ML-DFT-r2SCAN predicts that the (001) Ga2S6Sr3 surface (space group C2/c) (from the bulk band edges) has an EA of 2.17 eV.

ML-r2SCAN+U gives the (110) Cd2MnO8Pt2 surface (space group C2/c) (from the bulk band edges) an EA of 4.58 eV.

ML-DFT-HSE06 gives the (20-25) HgSe surface (space group R3m) (from the bulk band edges) an EA of 5.52 eV.

ML-DFT-r2SCAN predicts that the (010) BeGeS2 surface (space group Cm) (from the bulk band edges) has an EA of 4.04 eV.

ML-r2SCAN+rVV10 predicts that the (11-21) surface of Al2Te2S (space group P61) (from the bulk band edges) has an EA of 3.70 eV.

ML-DFT-HSE06 predicts that the (001) Ba3PSb surface (space group Pnma) (from the bulk band edges) has an EA of 1.44 eV.

ML-DFT-HSE06 predicts that the (011) surface of CaGeO3 (space group P21/c) (from the bulk band edges) has an EA of 2.02 eV.

ML-DFT-HSE06 predicts that the (001) NOSc3Se2 surface (space group C2/m) (from the bulk band edges) has an EA of 4.06 eV.

ML-DFT-HSE06 predicts that the (110) surface of Ca7CdTe16 (space group Pa-3) (from the bulk band edges) has an EA of 3.50 eV.

ML-DFT-r2SCAN predicts that the (112) ordered Hf0.75Zr0.25O2 surface (space group I-42m) (from the bulk band edges) has an EA of 2.70 eV.

ML-DFT-r2SCAN predicts that the (11-2) surface of Sr3SnO4(O2) (space group P21/c) (from the bulk band edges) has an EA of 2.38 eV.

ML-r2SCAN+rVV10 gives the (010) ordered Hg0.5Zn0.5S surface (space group Pna21) (from the bulk band edges) an EA of 4.98 eV.

ML-DFT-HSE06 predicts that the (100) surface of Ca3AsI3 (space group I4132) (from the bulk band edges) has an EA of 2.48 eV.

ML-DFT-HSE06 predicts that the (001) Ba2GeP2 surface (space group P21/c) (from the bulk band edges) has an EA of 2.19 eV.

ML-DFT-HSE06 predicts that the (102) surface of NdZnAsO (space group P4/nmm) (from the bulk band edges) (remark: 4f levels left out) has an EA of 2.65 eV.

ML-DFT-HSE06 predicts that the (010) FeO7RbV2 surface (space group P2/c) (from the bulk band edges) has an EA of 4.22 eV.

ML-DFT-HSE06 gives the (001) surface of SrZnF4 (space group P21/c) (from the bulk band edges) an EA of 1.79 eV.

ML-DFT-r2SCAN predicts that the (102) FSbSrZn surface (space group P4/nmm) (from the bulk band edges) has an EA of 3.30 eV.

ML-DFT-HSE06 predicts that the (01-2) GeO6Ta2 surface (space group P1) (from the bulk band edges) has an EA of 3.91 eV.

ML-DFT-HSE06 gives the (011) Al7O24P9 surface (space group P1) (from the bulk band edges) an EA of 2.28 eV.

ML-r2SCAN+U predicts that the (1-10) surface of ZnFe7Mo8F48 (space group P1) (from the bulk band edges) has an EA of 5.69 eV.

ML-DFT-r2SCAN predicts that the (101) ordered CuGe0.5Sn0.5Se2 surface (space group I-42m) (from the bulk band edges) has an EA of 4.51 eV.

ML-DFT-r2SCAN gives the (22-1) surface of Al4Sb6Mo3O24 (space group Cm) (from the bulk band edges) an EA of 4.39 eV.

ML-DFT-HSE06 predicts that the (11-20) AlLa3MgO7 surface (space group P63) (from the bulk band edges) has an EA of 0.11 eV.

ML-DFT-HSE06 predicts that the (100) Cs2H4Mg surface (space group Pnma) (from the bulk band edges) has an EA of -0.19 eV.

ML-DFT-r2SCAN predicts that the (121) Cu2MgSe2 surface (space group Pnnm) (from the bulk band edges) has an EA of 4.03 eV.

ML-DFT-HSE06 predicts that the (102) surface of Nb2O5 (space group Pmma) (from the bulk band edges) has an EA of 4.13 eV.

ML-DFT-r2SCAN predicts that the (001) Cs2GeO4 surface (space group Pnma) (from the bulk band edges) has an EA of 0.50 eV.

ML-DFT-HSE06 predicts that the (331) Cl6Cs2Pd surface (space group Fm-3m) (from the bulk band edges) has an EA of 5.56 eV.

ML-DFT-HSE06 gives the (10-1) Au2BaO16Se4 surface (space group C2/m) (from the bulk band edges) an EA of 5.68 eV.

ML-r2SCAN+rVV10 gives the (21-31) Ge3Ir2Se3 surface (space group R-3) (from the bulk band edges) an EA of 3.78 eV.

ML-DFT-HSE06 gives the (0001) As6CaO24Zr4 surface (space group R-3) (from the bulk band edges) an EA of 2.69 eV.